Estimates, from a fitted model

For each compound: ML-estimated enthalpy of formation [eV per atom]; ML-estimated shear modulus [GPa]; ML-estimated volume per atom V₀ [Å³]; ML-estimated elastic modulus [GPa]; ML-estimated incompressibility [GPa]
Ni$_{2}$PHO$_{5}$ -1.79 52 10.02 130 100
Nd3Sc4Ag3S12 -1.82 34 21.2 90 73
Sr3Pt2 -0.72 18 29.8 48 45
Cs1 Zn13 -0.09 36 17.68 100 57
P$_{3}$W$_{5}$ -0.29 120 14.31 320 280
Mn3Nb2O8 -2.54 57 11.61 150 150
Cu$_{9}$Te$_{4}$Cl$_{6}$O$_{14}$ -0.93 21 16.30 56 41
Cd$_{2}$Pt$_{3}$Br$_{16}$ -0.59 9 29.2 23 17
CsGeF$_{3}$ -2.61 7.5 21.8 19 13
Fe$_{0.0568}$Co$_{2.7832}$C$_{4}$ 0.20 100 8.51 260 250
SbF2 -2.05 14 17.26 34 27
Cr1 La1 Na2 O4 -2.63 56 13.05 140 100
LiSn$_{2}$ -0.25 16 23.5 42 39
Pt$_{5}$Ni$_{3}$ -0.08 90 13.63 230 240
NdSeF -3.16 49 19.45 120 90
La$_{5}$O$_{2}$ -1.76 27 26.2 71 54